Estimates from a network trained on simulations (not first-principles results):

FH3O3PRb [P2_1/c] was studied in ML-DFT-HSE06, where its electronic permittivity equals 2.12.
The (110) surface of ZrRuRhSn [F-43m] was studied in ML-DFT-r2SCAN, where its work function equals 4.15 eV.
Within ML-DFT-r2SCAN, the CaSi/AlN(10-10) metal-semiconductor junction is found to have an interface energy of 1.65 J/m².
Within ML-DFT-r2SCAN, La2NSb [Pnma] is found to have a mean linear thermal expansion at 300 K of 9.7 ppm/K.
Within ML-DFT-r2SCAN, a dilute Cu dopant in bcc Nb is found to have a heat of solution from its element of 0.46 eV.
the C49-TiSi2/O-terminated diamond(001) metal-semiconductor junction was studied in ML-r2SCAN with HSE06 band edges (remark: this method failed a lab check), where its electron barrier equals 3.09 eV.
Within ML-DFT-r2SCAN, MgScNb2N5 [I-4] (temperature: 300) is found to have a mean lattice thermal conductivity with one isotope of each element at 300 K by the Boltzmann equation in r2SCAN of 9.4 W/(m K).
Within ML-DFT-r2SCAN, Al8In8Ge8S7O [C2] is found to have a bulk modulus of 56 GPa.